Estimates, from a fitted model

compound | ML-estimated indentation hardness [gigapascals]
Mn3N is 9.3
Co$_7$Ge$_3$ is 6.6
CoRhSiBi is 5.3
C5S6 is 1.32
CaGaB3O7 is 13.8
CaCuAlO$_3$ is 6.9
N$_{0.74}$Sb$_{0.26}$ is 2.67
CrFePd is 2.19
Cs2Se is 0.401
NiB$_3$ is 21.8
Nb$_2$AlN is 4.60
Hf$_2$SiC$_4$H$_{12}$ is 2.90
Pd$_{12}$Te is 1.46
La$_{1.75}$NbO$_7$Sm$_{1.25}$ is 6.9
Pb$_2$Ni is 2.06
TaLaI$_4$ is 1.19
MgAu$_4$Cd is 2.76
NiFeIrSn is 3.73
TaMn$_3$ is 8.7
Ni$_8$Ag$_5$ is 2.38
Br$_5$P$_7$Cu$_9$ is 2.65
Yb0.01Lu0.99Ni0.68Si3.13 is 8.2
Mg$_6$MnSi$_4$ is 5.3
Be$_3$Ga$_2$Ge$_6$O$_{18}$ is 10.3